# Output of a DFT surrogate for real and hypothetical materials (not calculations)

ML-r²SCAN predicts that HfSi9In2 (P4/mmm) has an ε2^inter(3 eV) of 22.
ML-r²SCAN predicts that TiCdMg (R-3m) has an ε2^inter(3 eV) of 13.
ML-r²SCAN gives Sc6PdGa (I4/mmm) an ε2^inter(3 eV) of 10.
ML-r²SCAN predicts that AlSc2Mg6Hf3Ge8 (P4/mbm) has an ε2^inter(3 eV) of 19.
ML-r²SCAN predicts that In7Ga8Ni2Ge (P-6m2) has an ε2^inter(3 eV) of 11.
ML-r²SCAN gives Sc4CrGe2Sb2P6Rh8 (P63mc) an ε2^inter(3 eV) of 15.
ML-r²SCAN gives PdZr2Sc6 (P-3m1) an ε2^inter(3 eV) of 11.
ML-r²SCAN predicts that Sc6Ni2Zn (Immm) has an ε2^inter(3 eV) of 11.
ML-r²SCAN predicts that Fe2SmSi2 (I4/mmm) has an ε2^inter(3 eV) of 11.
ML-r²SCAN predicts that YPtCu (C2/m) has an ε2^inter(3 eV) of 14.
ML-r²SCAN predicts that Y10Tl3WN5 (I4/mmm) has an ε2^inter(3 eV) of 10.
ML-r²SCAN gives WPtSe3 (Pm) an ε2^inter(3 eV) of 12.
ML-r²SCAN gives filled β-Mn-type Ni2Mo3N an ε2^inter(3 eV) of 23.
ML-r²SCAN predicts that Cu2Pt5Si (Pbam) has an ε2^inter(3 eV) of 12.
ML-r²SCAN gives Pt7In20AlLa4 (Immm) an ε2^inter(3 eV) of 14.
ML-r²SCAN gives Al2Mg (Pmmn) an ε2^inter(3 eV) of 6.8.
ML-r²SCAN gives Ag2Ni2Ir2ZnAl (P-4m2) an ε2^inter(3 eV) of 11.
ML-r²SCAN gives Ga4AuAg2 (Cmmm) an ε2^inter(3 eV) of 10.
ML-r²SCAN predicts that Rh2PtGe2 (Ibam) has an ε2^inter(3 eV) of 15.
ML-r²SCAN predicts that Mn2Ti3N6 (I4/mmm) has an ε2^inter(3 eV) of 11.
ML-r²SCAN predicts that Al3Si4Ni3Pd18 (Cmmm) has an ε2^inter(3 eV) of 11.
ML-r²SCAN+rVV10 predicts that Sr3In6B6P4Pd3 (P4mm) has an ε2^inter(3 eV) of 13.
ML-r²SCAN gives Au2Ag5NiVK (P-3m1) an ε2^inter(3 eV) of 8.
ML-r²SCAN gives AlZnAuZr (Pmmm) an ε2^inter(3 eV) of 12.
ML-r²SCAN predicts that Y2Ca2Fe (I4/mmm) has an ε2^inter(3 eV) of 6.1.
ML-r²SCAN gives NbNi8RhMg2 (P4/nmm) an ε2^inter(3 eV) of 15.
ML-r²SCAN predicts that PdNi4Zn (C2/m) has an ε2^inter(3 eV) of 10.
ML-r²SCAN gives Zn5Ir6Ti (Immm) an ε2^inter(3 eV) of 18.
ML-r²SCAN predicts that Zn3ZrB (Pm-3m) has an ε2^inter(3 eV) of 16.
ML-r²SCAN predicts that Au5Al6Hf (Cmmm) has an ε2^inter(3 eV) of 16.
ML-r²SCAN predicts that ZrHfMg (R-3m) has an ε2^inter(3 eV) of 14.
ML-r²SCAN predicts that AlGa2PtLa (Imm2) has an ε2^inter(3 eV) of 12.